Predictions of a model fitted to DFT for known or invented materials (not calculations):

NiGe₃O₇ [R3̄, no. 148], at 300 K; ML-r²SCAN+U; phonon thermal conductivity (κph): 18.5 W m⁻¹ K⁻¹
Ca3MgV4PoO12 [P21/c]; ML-r²SCAN+U shifted to the HSE06 gap; estimated optical absorption onset relative to Eg: 0.078 eV